Estimates, from a fitted model

For each compound: ML-estimated formation energy [eV atom⁻¹]; ML-estimated bulk modulus K [GPa]; ML-estimated temperature of fusion [K]; ML-estimated Debye temperature Θ_D [K]; ML-estimated Vickers hardness [GPa]
InCl3 | -1.40 13.4 681 166 0.68
FeAlSiO4F | -2.94 143 1616 641 9.5
cubic NaCaN (F-43m) | -0.54 68 1283 479 4.01
CaPdO3 | -1.70 157 1596 491 9.1
CdPd3 | -0.29 152 1521 252 1.94
cubic Co2LaSn (Fm-3m) | -0.37 91 1462 273 5.4
TiZn7 | -0.17 95 1102 355 4.06
Rb3Er2F9 | -3.80 34.6 1184 240 1.27
SrNi | -0.04 35.3 1049 202 1.63
Re2Tb2O7 | -2.72 187 2115 443 12.4
trigonal Rb2SnF6 (P-3m1) | -2.98 24.0 983 219 1.03
cubic Cu0.92Co2.07S3.6Se0.4 (Fd-3m) | -0.50 115 1268 365 5.1
CrNi2Ge | -0.24 167 1390 269 3.63
Sc2Se3 | -1.91 56 1813 297 3.46
RbTi2BO6 | -3.00 134 1568 525 8.5
Ce4Zn3 | -0.28 36.7 893 176 1.56